Neural-network predictions (not first-principles results)

We ran ML-r2SCAN+rVV10 on a (011)-oriented surface of Ge2 Se6 Si1 Sn1 (space group P222₁) and found that its ionization potential is 5.47 eV.
When Ag13 Pt2 (space group P1̄) is calculated with ML-DFT-r2SCAN, the energy of formation is 0.00 eV per atom.